Output of a DFT surrogate for possibly hypothetical materials:

We ran ML-r²SCAN+rVV10 on Cr2S3 (R-3c) (at 300 K) and found that its k_L (no isotope scattering) is 23.5 W/m-K. When Ba2Zn2AsPO (Cm) (at 300 K) is calculated with ML-DFT (r2SCAN), the k_L (no isotope scattering) is 2.58 W/m-K. We ran ML-r²SCAN+U on Sr16Cr7InRu2O35 (I422) (at 300 K) and found that its k_L (no isotope scattering) is 3.4 W/m-K. We ran ML-r²SCAN+rVV10 on Cs3AsTe3 (R3m) and found that its average LTC at room temperature excluding isotope scattering, from r2SCAN Boltzmann transport calculations is 0.291 W/m-K. We ran ML-r²SCAN+rVV10 on NaTmSe2 (R-3m) (evaluated at temperature T = 300 K) and found that its k_L (no isotope scattering) is 4.2 W/m-K. When Nd6Ga10Ag2O25 (C2/m) (evaluated at temperature T = 300 K) is calculated with ML-DFT (r2SCAN), the k_L (no isotope scattering) is 1.42 W/m-K. We ran ML-r²SCAN+rVV10 on Na2MnSnSe4 (I-4) (at 300 K) and found that its k_L (no isotope scattering) is 1.26 W/m-K. When Ge2TeS (R3m) (temperature: 300) is calculated with ML-r²SCAN+rVV10, the average LTC at room temperature excluding isotope scattering, from r2SCAN Boltzmann transport calculations is 2.70 W/m-K. We ran ML-DFT (r2SCAN) on CdIn16Ge7Te32 (I-4) (temperature: 300) and found that its average LTC at room temperature excluding isotope scattering, from r2SCAN Boltzmann transport calculations is 0.68 W/m-K. When Gd3Cu2Al3O12 (Ia-3d) (at 300 K) is calculated with ML-r²SCAN+U, the k_L (no isotope scattering) is 8.1 W/m-K. We ran ML-r²SCAN+rVV10 on Li2HfTe3 (P21/m) and found that its average LTC at room temperature excluding isotope scattering, from r2SCAN Boltzmann transport calculations is 1.43 W/m-K. When Ag5GaSi2O8 (P-4) (evaluated at temperature T = 300 K) is calculated with ML-DFT (r2SCAN), the k_L (no isotope scattering) is 0.75 W/m-K. When Be3Ga2Si6O18 (P6/mcc) (evaluated at temperature T = 300 K) is calculated with ML-DFT (r2SCAN), the k_L (no isotope scattering) is 13.1 W/m-K. When La2CSe (P63/mmc) (temperature: 300) is calculated with ML-DFT (r2SCAN), the average LTC at room temperature excluding isotope scattering, from r2SCAN Boltzmann transport calculations is 3.9 W/m-K. We ran ML-DFT (r2SCAN) on ZnBe15O16 (R3m) (temperature: 300) and found that its average LTC at room temperature excluding isotope scattering, from r2SCAN Boltzmann transport calculations is 86 W/m-K. We ran ML-DFT (r2SCAN) on Be2GeSiP4 (I-4) (temperature: 300) and found that its average LTC at room temperature excluding isotope scattering, from r2SCAN Boltzmann transport calculations is 83 W/m-K. When C9H15NO8 (P-42m) is calculated with ML-DFT (r2SCAN), the average LTC at room temperature excluding isotope scattering, from r2SCAN Boltzmann transport calculations is 1.76 W/m-K. We ran ML-r²SCAN+U on VSb2PO10 (C2/c) (evaluated at temperature T = 300 K) and found that its k_L (no isotope scattering) is 4.6 W/m-K. When MgInAlS4 (I-4) is calculated with ML-r²SCAN+rVV10, the average LTC at room temperature excluding isotope scattering, from r2SCAN Boltzmann transport calculations is 8.2 W/m-K. We ran ML-r²SCAN+U on FeNiGe2P3O13 (Aea2) (evaluated at temperature T = 300 K) and found that its k_L (no isotope scattering) is 3.11 W/m-K. We ran ML-r²SCAN+rVV10 on AgAu2TaTe4 (P-42m) (temperature: 300) and found that its average LTC at room temperature excluding isotope scattering, from r2SCAN Boltzmann transport calculations is 2.05 W/m-K. When Be2Zn5Hg3Se10 (P-1) (evaluated at temperature T = 300 K) is calculated with ML-r²SCAN+rVV10, the k_L (no isotope scattering) is 1.33 W/m-K. When Si3As2S3 (Cmc21) (evaluated at temperature T = 300 K) is calculated with ML-DFT (r2SCAN), the k_L (no isotope scattering) is 9.1 W/m-K. We ran ML-DFT (r2SCAN) on HgIn2Se2 (P-6m2) (at 300 K) and found that its k_L (no isotope scattering) is 1.76 W/m-K. When K2CdO2 (C2/c) (at 300 K) is calculated with ML-DFT (r2SCAN), the k_L (no isotope scattering) is 1.76 W/m-K. When Hf3IrPtCuInSnSb (P3m1) (temperature: 300) is calculated with ML-DFT (r2SCAN), the average LTC at room temperature excluding isotope scattering, from r2SCAN Boltzmann transport calculations is 8.1 W/m-K. We ran ML-DFT (r2SCAN) on ScWO3(OH)3 (P63) (at 300 K) and found that its k_L (no isotope scattering) is 2.73 W/m-K. When ZnMgAl4O8 (R3m) (at 300 K) is calculated with ML-r²SCAN+U, the k_L (no isotope scattering) is 20.0 W/m-K. We ran ML-DFT (r2SCAN) on Si14Sn2Ge7As8Pb (P3) (temperature: 300) and found that its average LTC at room temperature excluding isotope scattering, from r2SCAN Boltzmann transport calculations is 9.3 W/m-K. We ran ML-r²SCAN+U on V2O3F (Cmcm) (at 300 K) and found that its k_L (no isotope scattering) is 20.0 W/m-K. When ZnCrLuO4 (Imma) (evaluated at temperature T = 300 K) is calculated with ML-r²SCAN+U, the k_L (no isotope scattering) is 17.4 W/m-K. When Ag2HoAlTe4 (I-4) is calculated with ML-r²SCAN+rVV10, the average LTC at room temperature excluding isotope scattering, from r2SCAN Boltzmann transport calculations is 0.51 W/m-K.